Neural-network predictions for materials that may not exist (not simulated directly)

ML-r²SCAN+rVV10 run on orthorhombic Mg4Ca2Ge3O12 (Fmmm, no. 69), at a temperature of 300 K finished: frequency below which heat is carried (50%) = 70.8 cm-1
ML-r²SCAN+rVV10 run on CrTeS4 (C2/m), at 300 K finished: frequency below which heat is carried (50%) = 59.9 cm-1
ML-r²SCAN run on Ba8Ti7GeO24 (P4mm), at 300 K finished: frequency below which heat is carried (50%) = 63.1 cm-1
ML-r²SCAN+U run on cubic LuKCs2F6 (Fm-3m, no. 225), at a temperature of 300 K finished: frequency below which heat is carried (50%) = 37.5 cm-1
ML-r²SCAN run on Ag2MoS4 (I-42m), at 300 K finished: frequency below which heat is carried (50%) = 29.5 cm-1
ML-r²SCAN+rVV10 run on orthorhombic AlNaSe2 (Fddd, no. 70), at a temperature of 300 K finished: frequency below which heat is carried (50%) = 44.6 cm-1
ML-r²SCAN run on Hf2PtCO8 (P-6m2), at 300 K finished: frequency below which heat is carried (50%) = 67.8 cm-1
ML-r²SCAN run on monoclinic SnNiBr3F3 (C2/c, no. 15), at a temperature of 300 K finished: frequency below which heat is carried (50%) = 38.3 cm-1